Learned estimates of DFT results for known or invented materials.

When SrCaAl₂Cu₂F₁₂ (Pc) is calculated with ML-r²SCAN, the elastic constant (C44) is 24.9 GPa.

We ran ML-r²SCAN on SrRhAs₂ (Cmcm) and found that its elastic constant (C44) is 33.3 GPa.

We ran ML-r²SCAN+U on VFe₃GeMoO₁₁ (P-42m) and found that its elastic constant (C44) is 78.9 GPa.

We ran ML-r²SCAN on V₂PdIr₅ (Amm2) and found that its elastic constant (C44) is 156.6 GPa.

When TiIrPt2 (P4/mmm) is calculated with ML-r²SCAN, the elastic constant (C44) is 181.9 GPa.

We ran ML-r²SCAN+U on CuFeAs₂O₇ (P1) and found that its elastic constant (C44) is 44.3 GPa.

We ran ML-r²SCAN on Y₂CrZnNb₂O₂ (P-4m2) and found that its elastic constant (C44) is 68.8 GPa.

We ran ML-r²SCAN on Li₂Ni(CO₃)₂ (P2₁/c) and found that its elastic constant (C44) is 39.9 GPa.

When Ba₃RhO₆ (C2/m) is calculated with ML-r²SCAN, the elastic constant (C44) is 23.5 GPa.

We ran ML-r²SCAN on La₂NiAgAl₄ (Amm2) and found that its elastic constant (C44) is 35.3 GPa.

We ran ML-r²SCAN+U on Ba₃BFe₂O₈ (P-3m1) and found that its elastic constant (C44) is 29.6 GPa.

We ran ML-r²SCAN on Yb₃Mn₃₃Nb₃Mo₄ (I4₁/amd) and found that its elastic constant (C44) is 62.7 GPa.

We ran ML-r²SCAN on PRh₄Mg₁₂ (Im-3) and found that its elastic constant (C44) is 32.2 GPa.

We ran ML-r²SCAN on thorium nitride iodide (P4/nmm) and found that its elastic constant (C44) is 16.5 GPa.

We ran ML-r²SCAN on Y₃RuRh₂ (Cmmm) and found that its elastic constant (C44) is 43.3 GPa.

We ran ML-r²SCAN on Ti₆IrPd (I4/mmm) and found that its elastic constant (C44) is 83.3 GPa.